# A fitted model's guesses

formula & symmetry & functional & average interband ε₂ between 800 and 2500 nm \\
\hline
Nb$_{2}$IGa & P4/mmm & ML-DFT (r2SCAN) & 25.2 \\
Ti$_{2}$Ni$_{2}$Cu$_{2}$SbAl & P$\bar{4}$m2 & ML-DFT (r2SCAN) & 28.7 \\
Ca2Cu3P4 & Ibam & ML-DFT (r2SCAN) & 6.7 \\
BiGaRu$_{2}$ & Cmcm & ML-r²SCAN+rVV10 & 30.3 \\
SnNi$_{2}$Er$_{2}$ & P4/mbm & ML-DFT (r2SCAN) & 36.4 \\
W3O2 & Aem2 & ML-DFT (r2SCAN) & 16.7 \\
AuPtPd & P$\bar{3}$m1 & ML-DFT (r2SCAN) & 51.5 \\
CuZn$_{5}$ & P$\bar{6}$2m & ML-DFT (r2SCAN) & 14.8 \\
Cs4Y3In2Pd2Au3 & Fmm2 & ML-DFT (r2SCAN) & 21.5 \\
Sc$_{6}$AsP$_{3}$Se$_{2}$ & C2/m & ML-DFT (r2SCAN) & 2.4 \\
Fe$_{4}$Cr$_{8}$Al$_{2}$TaSi$_{3}$ & P4mm & ML-DFT (r2SCAN) & 33.4 \\
Sr2NdMn2O7 & I4/mmm & ML-DFT (r2SCAN) & 2.7 \\
SnTi$_{5}$ & Pmmm & ML-DFT (r2SCAN) & 41.4 \\
Al$_{8}$In$_{3}$CrSb$_{12}$ & P1 & ML-r²SCAN+rVV10 & 5.3 \\
LaMg$_{11}$Ni$_{9}$GePt$_{6}$ & C2/m & ML-DFT (r2SCAN) & 45.0 \\
Au$_{9}$Ag$_{2}$Cu & R$\bar{3}$m & ML-DFT (r2SCAN) & 14.0 \\
RhNi$_{2}$Co$_{5}$ & Pmmn & ML-DFT (r2SCAN) & 47.4 \\
Rh$_{4}$MgSr$_{2}$Sb$_{3}$ & P$\bar{4}$m2 & ML-DFT (r2SCAN) & 29.9 \\
tetragonal TmW$_4$B$_4$ & I4$_1$/acd & ML-DFT (r2SCAN) & 39.4 \\
Zn$_{9}$Sn$_{2}$Hf & R$\bar{3}$m & ML-DFT (r2SCAN) & 63.2 \\
Sr6Th6Ga4Ge3 & P4/mmm & ML-DFT (r2SCAN) & 25.5 \\
IrMnCaSi$_{2}$ & P3m1 & ML-DFT (r2SCAN) & 23.4 \\
Ag$_{2}$W & Immm & ML-DFT (r2SCAN) & 31.5 \\
Ru$_{8}$Ni$_{12}$Al$_{3}$La$_{3}$ & Fmmm & ML-DFT (r2SCAN) & 57.7 \\
ScNiSe$_{5}$ & Cmcm & ML-r²SCAN+rVV10 & 23.7 \\
Sn$_{4}$PtPd$_{3}$Tl$_{2}$ & P$\bar{4}$m2 & ML-DFT (r2SCAN) & 42.6 \\
Sr6As2Se & P-62m & ML-DFT (r2SCAN) & 7.9 \\
Bi$_{2}$AlLa & P4/mmm & ML-r²SCAN+rVV10 & 40.3 \\
Mo$_{2}$BaSi$_{2}$C & P4/mmm & ML-DFT (r2SCAN) & 23.8 \\
La$_{6}$Tl$_{3}$Ga$_{4}$Si$_{5}$Ag$_{6}$ & R3m & ML-DFT (r2SCAN) & 28.6 \\
Ba$_{2}$MgSi$_{3}$Zr$_{4}$ & P$\bar{4}$m2 & ML-DFT (r2SCAN) & 23.5 \\
TaTiC & P2$_{1}$/m & ML-DFT (r2SCAN) & 25.8 \\